Approximate values: calculated results with some random noise added.

For a magnesium atom occupying a zirconium lattice site complexed with a strontium atom occupying a zirconium lattice site in monoclinic zirconium(IV) oxide (P21/c), the pairing energy (isolated defects minus complex) for (Mg_{Zr}-Sr_{Zr})^4- formed from Mg_{Zr}^2- + Sr_{Zr}^2- expected from approximate r²SCAN is about -0.42 eV.
As for a calcium atom occupying an aluminum lattice site complexed with a silicon atom occupying an aluminum lattice site in alpha-aluminum(III) oxide (R-3c), the pairing energy (isolated defects minus complex) for (Ca_{Al}-Si_{Al})^+ formed from Ca_{Al}^0 + Si_{Al}^+ with approximate HSE comes out at about 0.63 eV.
The approximate PBE0 functional places the pairing energy (isolated defects minus complex) for (Cl_{O}-Cu_{Zn})^+ formed from Cl_{O}^+ + Cu_{Zn}^0 for a chlorine atom occupying an oxygen lattice site complexed with a copper atom occupying a zinc lattice site in zinc monoxide at 0.74 eV.
Evaluating the pairing energy (isolated defects minus complex) for (F_{i}-F_{i})^0 formed from F_{i}^- + F_{i}^+ for a fluorine interstitial complexed with a fluorine interstitial in germanium with approximate r²SCAN gives about 1.1 eV.
The short answer is that the approximate HSE pairing energy (isolated defects minus complex) for n-type limit, EF = Ec for tin at a substitutional site complexed with a hydrogen interstitial in germanium is about -0.22 eV.
Next is an aluminum atom occupying a magnesium lattice site complexed with a hydrogen interstitial in magnesium monoxide, where approximate r²SCAN puts the pairing energy (isolated defects minus complex) for (Al_{Mg}-H_{i})^0 formed from Al_{Mg}^+ + H_{i}^- at about 0.7 eV.
Q: What is the approximate PBE0 pairing energy (isolated defects minus complex) for (Si_{Hf}-W_{Hf})^2+ formed from Si_{Hf}^0 + W_{Hf}^2+ for a silicon atom occupying a hafnium lattice site complexed with a tungsten atom occupying a hafnium lattice site in hafnium zirconate (Pc, ordered arrangement of the alloy atoms)? A: 0.67 eV.
Estimated pairing energy (isolated defects minus complex) for p-type limit, EF = Ev for Pt on Si's site next to interstitial F in diamond cubic Si (Fd-3m) (approximate HSE): about 0.56 eV.
The approximate HSE functional places the pairing energy (isolated defects minus complex) for EF = Ev + Eg/2 for a tin atom occupying an indium lattice site complexed with a tin atom occupying an indium lattice site in indium monophosphide at about -0.58 eV.
With exchange and correlation described by approximate PBE0, the pairing energy (isolated defects minus complex) for (B_{Si}-F_{O})^2- formed from B_{Si}^- + F_{O}^- for a boron atom occupying a silicon lattice site complexed with a fluorine atom occupying an oxygen lattice site in zircon-type hafnium(IV) silicate (remark: the host may rearrange around F_O(-1)) is about -0.1 eV.
The approximate HSE value of the pairing energy (isolated defects minus complex) for (Sn_{Hf}-Ta_{Hf})^+ formed from Sn_{Hf}^0 + Ta_{Hf}^+ for Sn on Hf's site next to Ta on Hf's site in monoclinic HfO2 (P21/c) is about 0.41 eV.
Evaluating the pairing energy (isolated defects minus complex) for EF = Ev + Eg/2 for As on Si's site next to a vacancy of Si in alpha-quartz SiO2 (P3221) (remark: As_Si–v_Si(-1) has rearranged away from the named sites; the host may rearrange around As_Si–v_Si(-1)) with approximate HSE gives about 2.73 eV.
For a system consisting of Al on Si's site next to interstitial H in beta-Si3N4 (P63/m), the approximate HSE pairing energy (isolated defects minus complex) for (Al_{Si}-H_{i})^0 formed from Al_{Si}^- + H_{i}^+ is about 0.8 eV.
